Neural-network predictions for real and hypothetical materials (not first-principles results)

Task: estimate the ML-DFT (r2SCAN) result for SmTh3Ni12 in P4/mmm.
Answer: shear modulus 51 GPa

Task: estimate the ML-DFT (r2SCAN) result for ErMo6O8 in R-3, no. 148.
Answer: shear modulus 71 GPa

Q: What does ML-DFT (r2SCAN) give for PuSe in R-3m, no. 166?
A: The shear modulus is 36.1 GPa.

Q: What does ML-DFT (r2SCAN) give for N8Sc3TaTi4 in R-3m, no. 166?
A: The shear modulus is 193 GPa.